compound; theory; remark; result
β-AlIn0.25Ga0.75O3/β-Al1.25In0.25Ga0.5O3 on β-Al1.5Ga0.5O3(−201); an ML model of a dielectric-dependent hybrid + spin-orbit coupling; this method failed a lab check; valence band lineup (β-AlIn0.25Ga0.75O3 measured from β-Al1.25In0.25Ga0.5O3) 0.07 eV
interface of Ba0.5Ca0.5HfO3 with NaSbO3, strained to KTaO3 (001); an ML model of a dielectric-dependent hybrid + spin-orbit coupling; this method failed a lab check; valence band lineup (Ba0.5Ca0.5HfO3 measured from NaSbO3) 0.24 eV
interface of AgNbO3 with K0.5Ag0.5NbO3, strained to SrZrO3 (001); an ML model of a dielectric-dependent hybrid + spin-orbit coupling; this method failed a lab check; valence band lineup (AgNbO3 measured from K0.5Ag0.5NbO3) 0.32 eV
interface of β-Al1.25In0.5Ga0.25O3 with β-Al1.5In0.25Ga0.25O3, strained to β-Al0.5Ga1.5O3 (010); an ML model of a dielectric-dependent hybrid + spin-orbit coupling; this method failed a lab check; valence band lineup (β-Al1.25In0.5Ga0.25O3 measured from β-Al1.5In0.25Ga0.25O3) 0.08 eV
interface of β-In0.5Ga1.5O3 with β-In0.25Ga1.75O3, strained to β-Ga2O3 (−201); an ML model of a dielectric-dependent hybrid + spin-orbit coupling; this method failed a lab check; valence band lineup (β-In0.5Ga1.5O3 measured from β-In0.25Ga1.75O3) 0.18 eV
interface of SrHf0.5Sn0.5O3 with LaScO3, strained to CaTiO3 (001); an ML model of a dielectric-dependent hybrid + spin-orbit coupling; this method failed a lab check; valence band lineup (SrHf0.5Sn0.5O3 measured from LaScO3) -0.80 eV
interface of SrHfO3 with KTaO3, strained to SrTiO3 (001); an ML model of a dielectric-dependent hybrid + spin-orbit coupling; this method failed a lab check; valence band lineup (SrHfO3 measured from KTaO3) -0.05 eV
interface of AgTaO3 with K0.5Ag0.5Ta0.25Nb0.75O3, strained to BaTiO3 (001); an ML model of a dielectric-dependent hybrid + spin-orbit coupling; this method failed a lab check; valence band lineup (AgTaO3 measured from K0.5Ag0.5Ta0.25Nb0.75O3) 0.20 eV
LaGa0.5Y0.5O3/PbHf0.25Ti0.75O3 on LaGaO3(001); an ML model of a dielectric-dependent hybrid + spin-orbit coupling; this method failed a lab check; valence band lineup (LaGa0.5Y0.5O3 measured from PbHf0.25Ti0.75O3) -1.19 eV
interface of SrTiO3 with SrSn0.5Ti0.5O3, strained to SrSnO3 (001); an ML model of a dielectric-dependent hybrid + spin-orbit coupling; this method failed a lab check; valence band lineup (SrTiO3 measured from SrSn0.5Ti0.5O3) 0.65 eV
interface of β-Ga2O3 with β-Al0.25In0.5Ga1.25O3, strained to β-In0.25Ga1.75O3 (001); an ML model of a dielectric-dependent hybrid + spin-orbit coupling; this method failed a lab check; valence band lineup (β-Ga2O3 measured from β-Al0.25In0.5Ga1.25O3) -0.10 eV
interface of La0.5Bi0.5Lu0.5Y0.5O3 with LaScO3, strained to Ba0.5Sr0.5Sn0.25Ti0.75O3 (001); an ML model of a dielectric-dependent hybrid + spin-orbit coupling; this method failed a lab check; valence band lineup (La0.5Bi0.5Lu0.5Y0.5O3 measured from LaScO3) 0.96 eV
interface of KNbO3 with AgTaO3, strained to YScO3 (001); an ML model of a dielectric-dependent hybrid + spin-orbit coupling; this method failed a lab check; valence band lineup (KNbO3 measured from AgTaO3) -0.50 eV
interface of β-Al0.75Ga1.25O3 with β-Sc2O3, strained to β-Al0.5In0.25Ga1.25O3 (010); an ML model of a dielectric-dependent hybrid + spin-orbit coupling; this method failed a lab check; valence band lineup (β-Al0.75Ga1.25O3 measured from β-Sc2O3) -0.03 eV
PbTiO3/La0.5Bi0.5InO3 on AgNbO3(001); an ML model of a dielectric-dependent hybrid + spin-orbit coupling; this method failed a lab check; valence band lineup (PbTiO3 measured from La0.5Bi0.5InO3) 0.26 eV
PbZr0.75Ti0.25O3/Ba0.5Sr0.5ZrO3 on PbZr0.75Ti0.25O3(001); an ML model of a dielectric-dependent hybrid + spin-orbit coupling; this method failed a lab check; valence band lineup (PbZr0.75Ti0.25O3 measured from Ba0.5Sr0.5ZrO3) 1.23 eV
interface of β-Al0.75In0.25GaO3 with β-Al1.25Ga0.75O3, strained to β-Ga2O3 (−201); an ML model of a dielectric-dependent hybrid + spin-orbit coupling; this method failed a lab check; valence band lineup (β-Al0.75In0.25GaO3 measured from β-Al1.25Ga0.75O3) 0.34 eV
interface of KTa0.25Sb0.75O3 with CaSnO3, strained to LaScO3 (001); an ML model of a dielectric-dependent hybrid + spin-orbit coupling; this method failed a lab check; valence band lineup (KTa0.25Sb0.75O3 measured from CaSnO3) 0.35 eV
interface of CaSn0.5Ti0.5O3 with Sr0.5Ca0.5Zr0.25Sn0.75O3, strained to LSAT (001); an ML model of a dielectric-dependent hybrid + spin-orbit coupling; this method failed a lab check; valence band lineup (CaSn0.5Ti0.5O3 measured from Sr0.5Ca0.5Zr0.25Sn0.75O3) 0.30 eV
interface of SrHfO3 with Ba0.5Pb0.5TiO3, strained to Ba0.5Sr0.5ZrO3 (001); an ML model of a dielectric-dependent hybrid + spin-orbit coupling; this method failed a lab check; valence band lineup (SrHfO3 measured from Ba0.5Pb0.5TiO3) -1.20 eV
interface of β-Al1.25In0.5Ga0.25O3 with β-Al0.25In0.5Ga1.25O3, strained to β-Al0.5In0.25Ga1.25O3 (001); an ML model of a dielectric-dependent hybrid + spin-orbit coupling; this method failed a lab check; valence band lineup (β-Al1.25In0.5Ga0.25O3 measured from β-Al0.25In0.5Ga1.25O3) -0.32 eV
interface of AgTaO3 with LaAl0.5Sc0.5O3, strained to LSAT (001); an ML model of a dielectric-dependent hybrid + spin-orbit coupling; this method failed a lab check; valence band lineup (AgTaO3 measured from LaAl0.5Sc0.5O3) 0.85 eV
interface of BaTiO3 with NaTaO3, strained to PrScO3 (001); an ML model of a dielectric-dependent hybrid + spin-orbit coupling; this method failed a lab check; valence band lineup (BaTiO3 measured from NaTaO3) 0.37 eV
interface of La0.5Y0.5Al0.5Sc0.5O3 with Ba0.5Ca0.5Sn0.25Ge0.75O3, strained to SrSnO3 (001); an ML model of a dielectric-dependent hybrid + spin-orbit coupling; this method failed a lab check; valence band lineup (La0.5Y0.5Al0.5Sc0.5O3 measured from Ba0.5Ca0.5Sn0.25Ge0.75O3) 0.18 eV
interface of KTaO3 with AgSbO3, strained to SrTiO3 (001); an ML model of a dielectric-dependent hybrid + spin-orbit coupling; this method failed a lab check; valence band lineup (KTaO3 measured from AgSbO3) -0.88 eV
interface of K0.5Ag0.5NbO3 with SrZrO3, strained to AgNbO3 (001); an ML model of a dielectric-dependent hybrid + spin-orbit coupling; this method failed a lab check; valence band lineup (K0.5Ag0.5NbO3 measured from SrZrO3) 0.80 eV
interface of Ba0.5Ca0.5HfO3 with LaSc0.75Lu0.25O3, strained to BaZr0.75Ti0.25O3 (001); an ML model of a dielectric-dependent hybrid + spin-orbit coupling; this method failed a lab check; valence band lineup (Ba0.5Ca0.5HfO3 measured from LaSc0.75Lu0.25O3) -0.67 eV
interface of PbTiO3 with LaGaO3, strained to LaInO3 (001); an ML model of a dielectric-dependent hybrid + spin-orbit coupling; this method failed a lab check; valence band lineup (PbTiO3 measured from LaGaO3) 0.98 eV
interface of Ba0.5Pb0.5Hf0.5Ti0.5O3 with Sr0.5Pb0.5SnO3, strained to SrHf0.75Ti0.25O3 (001); an ML model of a dielectric-dependent hybrid + spin-orbit coupling; this method failed a lab check; valence band lineup (Ba0.5Pb0.5Hf0.5Ti0.5O3 measured from Sr0.5Pb0.5SnO3) 0.13 eV
interface of LaScO3 with LaGa0.5In0.5O3, strained to BaSnO3 (001); an ML model of a dielectric-dependent hybrid + spin-orbit coupling; this method failed a lab check; valence band lineup (LaScO3 measured from LaGa0.5In0.5O3) -0.03 eV
interface of β-Al0.75In0.25GaO3 with β-Al0.5In0.25Ga1.25O3, strained to β-Al1.5In0.5O3 (−201); an ML model of a dielectric-dependent hybrid + spin-orbit coupling; this method failed a lab check; valence band lineup (β-Al0.75In0.25GaO3 measured from β-Al0.5In0.25Ga1.25O3) -0.11 eV
interface of β-AlIn0.5Ga0.5O3 with β-Al0.5Ga1.5O3, strained to β-In0.25Ga1.75O3 (−201); an ML model of a dielectric-dependent hybrid + spin-orbit coupling; this method failed a lab check; valence band lineup (β-AlIn0.5Ga0.5O3 measured from β-Al0.5Ga1.5O3) 0.13 eV